Rough figures, taken from calculations and perturbed at random

approximate HSE06 gives a pair made of a F interstitial defect and a substitutional Si impurity at the Hf site (F_i–Si_Hf) in monoclinic hafnium oxide (remark: Si_Hf–F_i(+2) can rearrange into a lower defect; the host may rearrange around Si_Hf–F_i(0); Si_Hf–F_i can rearrange into a lower defect; the host may rearrange around Si_Hf–F_i(+2)) a transition level ε(0/2+) measured from the VBM of 0.02 eV.